Surrogate-model predictions

Formula & Symmetry & Case & Method & Remark & Result \\
\hline
low quartz (SiO2) & - & Mg on Si's site next to a vacancy of Si & ML-estimated HSE06 & shallow levels aren't counted & -2/-4 thermodynamic level (from VBM) 5.88 eV \\
diamond-cubic Ge & Fd-3m & single Mn interstitial and a single O atom replacing Ge side by side & estimated HSE06 & shallow levels aren't counted & +1/0 ionization level above the VBM 0.44 eV \\
4H-SiC & - & Lu on Si's site next to interstitial N & ML-estimated HSE06 & shallow levels aren't counted & -1/-2 ionization level above the VBM 2.49 eV \\
β-Si3N4 & - & Sn at a Si site beside substitutional P on the Si sublattice & ML-predicted HSE06 & shallow levels aren't counted & energy of the +1/-1 transition above the valence band top 3.58 eV \\
β-Ga2O3 & - & Ta_Ga-V_O pair & estimated HSE06 & shallow levels aren't counted & transition level above valence band (+1/0) 3.66 eV \\
bromellite (BeO) & - & single Cr interstitial adjacent to Si on the Be sublattice & estimated HSE06 & shallow levels aren't counted & (+1/0) level measured from the valence band maximum 5.9 eV \\
monoclinic ZrO2 & - & La substituting for Zr next to an extra, interstitial Na atom & ML-HSE06 & shallow levels aren't counted & transition level above valence band (+1/0) 0.6 eV \\
2H-MoS2 & P63/mmc & first-neighbour pair formed by one Ag atom in place of a host Mo atom and Ag on the Mo sublattice & ML-predicted HSE06 & shallow levels aren't counted & ε(-2/-3) − E_V 1.32 eV \\